C15K11NaO (space group P-1, #2) / ML-r²SCAN+rVV10 / energy of formation -0.06 eV/atom
amorphous Fe69La18Y13 oxynitride with 36% N / ML-r²SCAN with HSE06's shift (remark: a learned potential made the glass; this method failed a lab check) / estimated Tauc gap 3.19 eV
Rb2MoCl2F4 (space group C2/m) / ML-r²SCAN+U+rVV10 / energy of formation -2.55 eV/atom
KLiZn3O4 (space group P-1), (011) surface, from the bulk band edges / ML-HSE / ionization energy 5.20 eV
RuSb(101) surface (space group Pnma, #62) / ML-r²SCAN / surface energy 1.20 J/m2
Bi7GaSi8O28 (space group C2), neutral O vacancy, O-rich / ML-r²SCAN / defect formation energy 4.36 eV
Cd2TiPtO6 (space group P21/c), (012) surface / ML-r²SCAN / surface energy 1.40 J/m2
AlxGa1−xAs (x = 0.4375)/Si1−xGex (x = 0.96875) interface on a (001) InAs substrate / ML-HSE06 + SOC (remark: this method failed a lab check) / hole barrier from the first layer into the second -0.66 eV
BaSnGeO5 (space group C2/c) / ML-HSE / estimated band gap 4.04 eV
Sc4AuAsTe2 (space group P2/m) / ML-r²SCAN / estimated band gap 0.00 eV
Ca3Ho2S6 (space group C2/m, #12), point defect V_{S}^{×}, sulfur chemical potential at its upper limit / ML-r²SCAN / defect formation energy 5.07 eV
amorphous Ag15As17Ge45Sb23 / ML-r²SCAN+rVV10 (remark: a learned potential made the glass) / Young's modulus 50.9 GPa